Formula & Symmetry & Functional & Largest site-resolved magnetic moment [Bohr magnetons] \\
\hline
Ni3SnO5 & P1 & ML-HSE06+D3 & 1.69 \\